Rough figures, taken from calculations and perturbed at random.

We report the approximate HSE06 binding energy (positive if they attract) (between neutral defects) for Si on C's site next to Ti on Si's site in 4H-SiC (P63mc) as 0.24 eV.
In the approximate HSE06 description of phosphorus at the germanium position adjacent to hydrogen in an interstitial position (P_Ge–H_i) in hexagonal germanium dioxide (remark: the host may rearrange around P_Ge–H_i(0)), the binding energy (positive if they attract) (between neutral defects) is about 2.0 eV.
Note on tellurium at the arsenic position adjacent to hydrogen in an interstitial position (Te_As–H_i) in zinc blende aluminum arsenide: binding energy (positive if they attract) (between neutral defects) with approximate HSE06 is about 2.76 eV.
The entry for P on Si's site next to a vacancy of Si in 3C-SiC (F-43m) (remark: P_Si–v_Si can rearrange into a lower defect; v_Si can rearrange into a lower defect) records the approximate HSE06 binding energy (positive if they attract) (between neutral defects) as 1.45 eV.
The short answer is that the approximate HSE06 binding energy (positive if they attract) (between neutral defects) for magnesium at the silicon position adjacent to sodium in an interstitial position (Mg_Si–Na_i) in α-quartz silica (P3221) (remark: the host may rearrange around Mg_Si(0)) is about 7.09 eV.
In the case of Al on Ge's site next to a vacancy of O in α-quartz GeO2 (P3121), the binding energy (positive if they attract) (between neutral defects) from approximate HSE06 is about 1.61 eV.
For cadmium at the gallium position adjacent to beryllium in an interstitial position (Cd_Ga–Be_i) in wurtzite gallium nitride, the binding energy (positive if they attract) (between neutral defects) at the approximate HSE06 level of theory is about 4.44 eV.
For hydrogen in an interstitial position adjacent to hydrogen in an interstitial position (H_i–H_i) in cubic scandium oxide, we find the approximate HSE06 binding energy (positive if they attract) (between neutral defects) to be 4.06 eV.
Entry for silicon at the indium position adjacent to a gallium vacancy (SiIn–VGa) in CuAu-I ordered InGaAs2 (P-4m2, ordered alloy phase) (remark: Si_In–v_Ga(0) may not be converged; Si_In–v_Ga can rearrange into a lower defect; v_Ga can rearrange into a lower defect): approximate HSE06 binding energy (positive if they attract) (between neutral defects) = 0.81 eV.
Turning to selenium at the arsenic position adjacent to hydrogen in an interstitial position (Se_As–H_i) in zinc blende gallium arsenide (F-43m), the approximate HSE06 binding energy (positive if they attract) (between neutral defects) amounts to 1.44 eV.
Estimated binding energy (positive if they attract) (between neutral defects) for substitutional boron adjacent to oxygen in an interstitial position (B_Ge–O_i) in alpha-germanium (approximate HSE06): 0.86 eV.
Note on F on O's site next to La on Al's site in alpha-Al2O3 (R-3c): binding energy (positive if they attract) (between neutral defects) with approximate HSE06 is about 1.6 eV.
For the binding energy (positive if they attract) (between neutral defects) of gallium at the titanium position adjacent to niobium at the titanium position (GaTi–NbTi) in rutile titanium dioxide (remark: sensitive to the host's soft mode), approximate HSE06 yields about 2.5 eV.
